{"formula": "P2/c InTaO4(010) on Fm-3m RbCl(100)", "xc": "ML-r²SCAN+rVV10", "remark": "this method failed a lab check", "ideal work of separation (W_sep) [J/m^2]": 0.47}
{"formula": "Cr2Rh3Zn", "sg": "P4/mmm", "xc": "ML-r2SCAN meta-GGA", "ω_p [eV]": 3.71}
{"formula": "amorphous Si₀.₄₅Te₀.₂₈La₀.₂₇O₁.₈₆₅", "xc": "ML-r2SCAN meta-GGA", "remark": "a learned potential made the glass", "ε_s": 12.3}
{"formula": "In₀.₁₈₇₅Al₀.₀₆₂₅Ga₀.₇₅N–In₀.₂₅Ga₀.₇₅N heterointerface on a (101̄0) AlN substrate", "xc": "ML-HSE06 with spin–orbit coupling", "remark": "this method failed a lab check", "valence band offset E_v(In₀.₁₈₇₅Al₀.₀₆₂₅Ga₀.₇₅N) − E_v(In₀.₂₅Ga₀.₇₅N) [eV]": -0.12}